Machine-learning estimates, not calculations

hexagonal Tc(0001) on top of orthorhombic PtSi(101) by ML-estimated r2SCAN+rVV10 → ideal work of separation (W_sep) 3.78 J m⁻²
bcc Ta(111) on top of tetragonal AlGaAs₂(001) [zincblende (100)] by ML-estimated r2SCAN+rVV10 (remark: this method failed a lab check: work of separation) → ideal work of separation (W_sep) 3.41 J m⁻²
Pt₃Sn(111)/rock salt-type HfN(110) by ML-estimated r2SCAN+rVV10 (remark: this method has passed no lab check, and failed one on pairs that react) → separation work 3.9 J m⁻²
γ′-Cu₃Al(001) on top of fcc Ag(110) by ML-estimated r2SCAN+rVV10 → ideal work of separation (W_sep) 2.64 J m⁻²